| compound | symmetry | functional | refractive index at 589 nm (along c) |
|---|---|---|---|
| BaCuPS4 | I-4, No. 82 | ML-r2SCAN+rVV10 shifted to the HSE06 gap | 2.25 |
| K4Gd2SiTe6At2Pb4 | Cc | ML-r2SCAN+rVV10 shifted to the HSE06 gap | 3.39 |
| BiSCl | Pnma | ML-r2SCAN+rVV10 shifted to the HSE06 gap | 2.89 |
| Ca2Cu2Te3 | Pnma, No. 62 | ML-r2SCAN shifted to the HSE06 gap | 3.45 |
| AsFeO4 | Cmmm, No. 65 | ML-r2SCAN+U shifted to the HSE06 gap | 2.31 |
| CsTiBr3 | P63/mmc, No. 194 | ML-r2SCAN+U+rVV10 shifted to the HSE06 gap | 1.97 |
| GeB4Se4 | I-4, No. 82 | ML-r2SCAN shifted to the HSE06 gap | 3.15 |
| PbHgI2 | R-3m | ML-r2SCAN shifted to the HSE06 gap with spin–orbit coupling | 3.16 |